crystal, method, specific interfacial energy [J/m2]
InAlAs2(110)–YAs interface, ML-r2SCAN meta-GGA, 0.66
Cd2SeTe(110)–WSi2 interface, ML-r2SCAN meta-GGA, 1.98
Yb on diamond(110), ML-r2SCAN meta-GGA, 3.35
NiGe on InGaAs2(110), ML-r2SCAN meta-GGA, 1.00
YSi on BAs(110), ML-r2SCAN meta-GGA, -0.22
"Si(111)–Mo2N interface, with interfacial Ga", ML-r2SCAN meta-GGA, 0.83
ErH2 on BeTe(001), ML-r2SCAN meta-GGA, -0.13
InAlAs2(001)–Ni3Sn4 interface, ML-r2SCAN meta-GGA, 0.87
In2AsP(110)–ZrNi2Si2 interface, ML-r2SCAN meta-GGA, 0.98
InP(100)–Nb6C5 interface, ML-r2SCAN meta-GGA, 0.82
InP(100)–Ni4B3 interface, ML-r2SCAN meta-GGA, 1.07
Ta2B on Ge(111), ML-r2SCAN meta-GGA, 1.34
GaSb(110)–NbGe2 interface, ML-r2SCAN meta-GGA, 1.11
CdZnTe2(110)–Rh3Se8 interface, ML-r2SCAN meta-GGA, 0.58
AlGaN2(0001)–ScCu interface, ML-r2SCAN meta-GGA, -1.01
CdTe(110)–TaRu interface, ML-r2SCAN meta-GGA, 0.71
LaCu2 on InGaAs2(110), ML-r2SCAN meta-GGA, -1.25
BAs(001)–PtCoO2 interface, ML-r2SCAN meta-GGA, -2.23
Cd2SeTe(001)–Au interface, ML-r2SCAN meta-GGA, 0.61
AlN(10-10)–Cu3Se2 interface, ML-r2SCAN meta-GGA, 1.83
3C-SiC(100)–Y3Si5 interface, ML-r2SCAN meta-GGA, 1.87
Si(100)–ScPd2Ga interface, ML-r2SCAN meta-GGA, 0.47
ZnSe(001)–RuO2 interface, ML-r2SCAN meta-GGA, 0.04
"Si(100)–V3Pt interface, with interfacial S", ML-r2SCAN meta-GGA, 0.61